| Compound | Space group | Case | Theory | Remark | Result |
|---|---|---|---|---|---|
| CsBaAu2Ga | Cmcm | (010) surface | ML-r2SCAN | - | work function 1.59 eV |
| RbLu<sub>4</sub>GaN<sub>8</sub> | No. 139 | - | ML-HSE06 | - | enthalpy of formation -0.90 eV/atom |
| IrNb on amorphous HfO2 | - | - | ML-r2SCAN | a learned potential made the glass; this method failed a lab check | effective work function of the metal on the dielectric 3.97 eV |
| β-Al<sub>0.25</sub>In<sub>0.5</sub>Ga<sub>1.25</sub>O<sub>3</sub>/β-Al<sub>0.75</sub>In<sub>0.25</sub>GaO<sub>3</sub> heterojunction on β-In<sub>0.5</sub>Ga<sub>1.5</sub>O<sub>3</sub>(−201) | - | - | an ML model of a dielectric-dependent hybrid with spin–orbit coupling | this method failed a lab check | band offset CBM(β-Al<sub>0.75</sub>In<sub>0.25</sub>GaO<sub>3</sub>) − CBM(β-Al<sub>0.25</sub>In<sub>0.5</sub>Ga<sub>1.25</sub>O<sub>3</sub>) 0.38 eV |
| Ba<sub>2</sub>Sr<sub>8</sub>Mg | No. 12 | (20-1)-oriented surface | ML-r2SCAN | - | surface energy per unit area 0.36 J/m2 |
| SrRh<sub>2</sub>O<sub>4</sub> | No. 13 | - | ML-HSE06 | - | predicted E<sub>gap</sub> 3.13 eV |
| PdHg(101) (P4/mmm) grown on HfN(100) (Fm-3m) | - | - | ML-r2SCAN+rVV10 | this method failed a lab check | separation work 2.17 J/m2 |
| Ge0.96875Sn0.03125/MgS0.8125Se0.1875 on MgS0.8125Se0.1875(110) | - | - | ML-HSE06 with spin–orbit coupling | this method failed a lab check | band offset CBM(MgS<sub>0.8125</sub>Se<sub>0.1875</sub>) − CBM(Ge<sub>0.96875</sub>Sn<sub>0.03125</sub>) 0.61 eV |
| amorphous Mo82W18 oxide | - | - | ML-r2SCAN+rVV10 | a learned potential made the glass | volumetric mass density 4.73 g/cm3 |
| HfRh<sub>3</sub>C | No. 221 | neutral missing C atom, in the carbon-rich limit | ML-r2SCAN | - | formation enthalpy -0.78 eV |
| amorphous In44P31Ga25 oxide | - | - | ML-r2SCAN with HSE06's shift | a learned potential made the glass; this method failed a lab check | predicted Tauc band gap 3.56 eV |
| MoAu<sub>3</sub> | No. 59 | - | ML-r2SCAN | - | predicted E<sub>gap</sub> 0.00 eV |
| Bi<sub>3</sub>ScO<sub>6</sub> | No. 148 | - | ML-r2SCAN+rVV10 | - | enthalpy of formation -1.92 eV/atom |
| Ba<sub>4</sub>Ca<sub>2</sub>Mg<sub>3</sub>Ag<sub>8</sub>Sn<sub>9</sub>Ge<sub>4</sub> | No. 143 | (11-21)-oriented surface | ML-r2SCAN | - | surface energy per unit area 0.67 J/m2 |
| Rb<sub>2</sub>Ba<sub>3</sub>Au<sub>18</sub> | No. 166 | - | ML-r2SCAN | - | predicted E<sub>gap</sub> 0.00 eV |
| Ba<sub>2</sub>Zn<sub>3</sub>F<sub>10</sub> | No. 12 | - | ML-r2SCAN+rVV10 | - | hole effective mass m<sub>h</sub>* 5.7 m0 |